Estimates for ideal, clean interfaces

Task: estimate the ML-r²SCAN+rVV10 result for a film of ZrGe2(010) on YOF(0001) (remark: this method failed a lab check: work of separation).
Answer: interface separation energy 0.6 J/m2

Task: estimate the ML-r²SCAN+rVV10 result for P-4m2 InGaP2(100) [zincblende (110)] on P4/nmm BaZrN2(001).
Answer: interface separation energy 0.6 J/m2

Task: estimate the ML-r²SCAN+rVV10 result for a film of NbAs(001) on MgWO4(010) (remark: this method failed a lab check: work of separation).
Answer: interface separation energy 2.4 J/m2

Q: What does ML-r²SCAN+rVV10 give for Pm-3m MgPd(111) on I41md NbP(101)?
A: The interface separation energy is 2.7 J/m2.

Q: What does ML-r²SCAN+rVV10 give for a film of CaTi2O4(001) on ScB12(110)?
A: The interface separation energy is 2.5 J/m2.

Q: What does ML-r²SCAN+rVV10 give for a film of Ni(111) on NiS(11-20)?
A: The interface separation energy is 2.6 J/m2.

Q: What does ML-r²SCAN+rVV10 give for a film of MgB2(10-11) on BaNiO3(10-10) (remark: this method failed a lab check: work of separation)?
A: The interface separation energy is 1.7 J/m2.

Task: estimate the ML-r²SCAN+rVV10 result for a film of LaMg3(110) on Er(0001).
Answer: interface separation energy 2 J/m2

Task: estimate the ML-r²SCAN+rVV10 result for the MoSi-terminated A15-structured Mo3Si(001)–CuPd(110) interface (remark: this method has passed no lab check, and failed one on pairs that react).
Answer: work of interfacial separation per unit area 3.9 J/m2

Task: estimate the ML-r²SCAN+rVV10 result for a film of rock-salt NbN(100) on BaZnOS(010) (remark: this method failed a lab check: work of separation).
Answer: interface separation energy 0.7 J/m2

Task: estimate the ML-r²SCAN+rVV10 result for a film of TiAlN2(001) [rock salt (100)] on CaCrO4(101) (remark: this method failed a lab check: work of separation).
Answer: interface separation energy 2.5 J/m2

Task: estimate the ML-r²SCAN+rVV10 result for the rock salt-structured TaC(001)–V(110) interface (remark: this method has passed no lab check, and failed one on pairs that react).
Answer: work of interfacial separation per unit area 4.3 J/m2

Task: estimate the ML-r²SCAN+rVV10 result for a film of VB2(10-11) on WC(10-10).
Answer: interface separation energy 3.8 J/m2

Q: What does ML-r²SCAN+rVV10 give for a film of RbI(110) on Cu2O(110)?
A: The interface separation energy is 0.8 J/m2.

Task: estimate the ML-r²SCAN+rVV10 result for the X1 oxyorthosilicate-structured La2SiO5(100)–Be(0001) interface (remark: this method failed a lab check: a work of adhesion's change between two substrates).
Answer: work of interfacial separation per unit area 1.1 J/m2

Q: What does ML-r²SCAN+rVV10 give for a film of ThSe(100) on PdCoO2(01-12)?
A: The interface separation energy is 3.1 J/m2.

Q: What does ML-r²SCAN+rVV10 give for CuZn(110) on Nb-ended NbB2(0001) (aluminium diboride structure) (remark: this method has passed no lab check, and failed one on pairs that react)?
A: The work of interfacial separation per unit area is 4 J/m2.

Task: estimate the ML-r²SCAN+rVV10 result for a film of TmTl(100) on ZnAl2Se4(100) (remark: this method failed a lab check: work of separation).
Answer: interface separation energy 2 J/m2

Q: What does ML-r²SCAN+rVV10 give for a film of WC(10-10) on TbN(100) (remark: this method failed a lab check: work of separation)?
A: The interface separation energy is 2 J/m2.

Q: What does ML-r²SCAN+rVV10 give for Fm-3m TaN(100) on R-3m RbLaS2(10-14) (remark: this method failed a lab check: work of separation)?
A: The interface separation energy is 0.9 J/m2.

Q: What does ML-r²SCAN+rVV10 give for a film of TaN(11-20) [P-62m] on KLaS2(10-14) (remark: this method failed a lab check: work of separation)?
A: The interface separation energy is 0.7 J/m2.

Q: What does ML-r²SCAN+rVV10 give for Fm-3m ThO2(110) on P-4m2 AlInP2(001) [zincblende (100)]?
A: The interface separation energy is 1.2 J/m2.

Q: What does ML-r²SCAN+rVV10 give for a film of NdB6(111) on Ba3Nb2O8(0001) (remark: this method failed a lab check: work of separation)?
A: The interface separation energy is 0.8 J/m2.

Q: What does ML-r²SCAN+rVV10 give for a film of Ti2AlC(0001) on CaSO4(100) (remark: this method failed a lab check: work of separation)?
A: The interface separation energy is 1.1 J/m2.

Task: estimate the ML-r²SCAN+rVV10 result for a film of Sm(0001) on CaAgP(10-10) (remark: this method failed a lab check: work of separation).
Answer: interface separation energy 2.3 J/m2

Q: What does ML-r²SCAN+rVV10 give for a film of HfN(100) on AuSn(0001)?
A: The interface separation energy is 2 J/m2.

Task: estimate the ML-r²SCAN+rVV10 result for a film of Cu2S(101) on SnO(001).
Answer: interface separation energy 0.6 J/m2

Q: What does ML-r²SCAN+rVV10 give for a film of YZn(100) on LuPd(111)?
A: The interface separation energy is 2.7 J/m2.

Task: estimate the ML-r²SCAN+rVV10 result for a film of PaAs2(001) on LaPt2(100).
Answer: interface separation energy 2.2 J/m2

Task: estimate the ML-r²SCAN+rVV10 result for a film of ZrTe(11-20) on ZrH2(112).
Answer: interface separation energy 1.6 J/m2

Q: What does ML-r²SCAN+rVV10 give for a film of Na(110) on InAs(110) (remark: this method failed a lab check: work of separation)?
A: The interface separation energy is 1 J/m2.

Q: What does ML-r²SCAN+rVV10 give for I4/mcm Mo5Si3(100) on I4/m Ta4N5(001)?
A: The interface separation energy is 3 J/m2.